formula & theory & remark & mass density (ρ) [g/cc] \\
\hline
melt-quenched amorphous Sn0.5Te0.33Ti0.17Ox & ML-r2SCAN+rVV10 & a learned potential made the glass & 5.7 \\
melt-quenched amorphous As0.49S0.32Se0.19 & ML-r2SCAN+rVV10 & a learned potential made the glass & 3.8 \\
a-Co0.47La0.32Fe0.13Ta0.08 & ML-r2SCAN meta-GGA & a learned potential made the glass & 8.0 \\
a-Ca0.78B0.1Al0.07Cr0.05 & ML-r2SCAN meta-GGA & a learned potential made the glass & 2.0 \\
melt-quenched amorphous Zr0.81W0.12Ti0.07O2.12 & ML-r2SCAN+rVV10 & a learned potential made the glass & 5.6 \\
a-Fe0.78Ta0.18Hf0.04 & ML-r2SCAN meta-GGA & a learned potential made the glass & 10.4 \\
melt-quenched amorphous In0.83Ge0.12Si0.05O1.58 & ML-r2SCAN+rVV10 & a learned potential made the glass & 6.4 \\
melt-quenched amorphous Se0.43As0.34Sn0.23 & ML-r2SCAN+rVV10 & a learned potential made the glass & 5.1 \\
amorphous Zr60Al40 & ML-r2SCAN meta-GGA & a learned potential made the glass & 5.3 \\
amorphous Ge25Zn38As15Te22 & ML-r2SCAN+rVV10 & a learned potential made the glass & 5.4 \\
melt-quenched amorphous Zr0.58B0.29Si0.13 & ML-r2SCAN meta-GGA & a learned potential made the glass & 5.8 \\
non-crystalline 73.4TiO$_2$·18.4Nb$_2$O$_5$·8.2La$_2$O$_3$ & ML-r2SCAN+rVV10 & a learned potential made the glass & 4.5 \\
melt-quenched amorphous P0.57Hf0.43O2.29 & ML-r2SCAN+rVV10 & a learned potential made the glass & 4.8 \\
melt-quenched amorphous Se0.46Ge0.41Te0.08S0.05 & ML-r2SCAN+rVV10 & a learned potential made the glass & 4.5 \\
melt-quenched amorphous Sn0.52Sc0.41Ga0.07O1.76 & ML-r2SCAN+rVV10 & a learned potential made the glass & 5.5 \\
melt-quenched amorphous Zn0.49Sn0.24Ge0.17In0.1O1.46 & ML-r2SCAN+rVV10 & a learned potential made the glass & 5.8 \\